Every entry in this file is a machine-learned estimate of what the listed functional would return, not a calculated or measured result. Some random noise has been added.

For an interstitial F atom in the first coordination shell of Pd on a host lattice site in silicon (remark: all defects neutral), the surrogate HSE06 pair binding energy is 1.6 eV.
For substitutional B on the Ge site at the ScPt3/Ge(001) interface (remark: an idealized interface), the segregation energy (energy change on moving the dopant from inside the semiconductor to its most stable interface site) expected from surrogate r2SCAN is 0.36 eV.
The surrogate r2SCAN prediction for the segregation energy (dopant energy at the best interface site minus that inside the semiconductor) of substitutional Se at the boundary between SiGe(001) and a film of Na (remark: an idealized interface) is -1.5 eV.
In the case of Sb at a site normally held by O with the Pd_Ge substitutional defect as its nearest neighbour in quartz-type GeO2, the neutral-pair binding energy from surrogate HSE06 is about 4.69 eV.
For a system consisting of one F atom in an interstitial position at the buried interface of Gd5Si3-covered Si(111) (remark: an idealized interface), the surrogate r2SCAN segregation energy per atom (most stable interface position minus a position inside the semiconductor) is -3.9 eV.
In this work, the association energy (energy released on pairing, with all species neutral) for Ge (Fd-3m) with Sn on a host lattice site sitting right next to the Br_Ge substitutional defect at the surrogate HSE06 level is about 0.6 eV.
Checked the surrogate r2SCAN relaxed film-substrate work of separation for rutile-type RuO2(110) covered first with an amount of Cl equivalent to 1/4 ML and then with Ir(111) (remark: not checked against measurements) and got 0.4 J/m².
The surrogate HSE06 incremental binding energy (separate cluster and interstitial minus the combined complex, all neutral) for the Au_i defect added to the vacancy-dopant cluster Zn2V in silicon is 4.4 eV.
We report the surrogate HSE06 binding energy (separated minus paired, all defects neutral) for the nearest-neighbour pair of the Sc_Ge substitutional defect and Re on the Ge sublattice in SiGe, ordered as zinc blende (the real alloy is random) as 1.2 eV.
Surrogate r2SCAN puts the segregation energy (best interface site versus semiconductor bulk, negative values favour pile-up) for an interface between CaGe and Ge(001) containing Sb on a host lattice site (remark: an idealized interface) at -2.0 eV.
Modelling silicon with substitutional Mg sitting right next to a single Co atom replacing Si with surrogate HSE06, one finds that the complex binding energy (sum of the two neutral formation energies minus that of the neutral pair) is 1.2 eV.
For an extra C atom between lattice sites at the interface between Cr3Ga and Si(111) (remark: an idealized interface), we find the surrogate r2SCAN minimum segregation energy (interface minus semiconductor interior, at the most favourable site) to be -2.25 eV.
The short answer is that the surrogate r2SCAN segregation energy (final minus initial energy as the dopant leaves the semiconductor interior for the best interface site) for substitutional Zn where Rh2Ge meets SiGe(001) (remark: an idealized interface) is -1.1 eV.
System: Sn(100) on ZrN(110) (rock salt structure) with N at 0.85 monolayer coverage between them (remark: this method has passed no lab check, and failed one on pairs that react); functional: surrogate r2SCAN+rVV10; work of separation after relaxation: 1.46 J/m2.
For the Nb3Sn (relaxed from COD 1523423)/Si(110) interface with interstitial Hf (remark: an idealized interface), the interface segregation energy (lowest-energy interface site minus semiconductor bulk site) at the surrogate r2SCAN level of theory is -3.22 eV.
What does surrogate HSE06 give for the pair stabilization energy (energy saved by combining two neutral defects into a neutral complex) of a defect pair in monoclinic HfO2 with the Cu interstitial next to Au occupying one Hf site? 4.52 eV.
Entry for one Cl atom in an interstitial position at the interface that Si(111) forms with NbGe2 (CrSi2 type) (remark: an idealized interface): surrogate r2SCAN interface segregation energy (lowest-energy interface site minus semiconductor bulk site) = about -2.9 eV.
Within the surrogate r2SCAN approximation, the relaxed separation work for MgO(110) (rock salt structure) covered first with N impurities at 1.1e15 cm⁻² and then with Pb(111) (remark: not checked against measurements) takes the value about 0.2 J/m2.
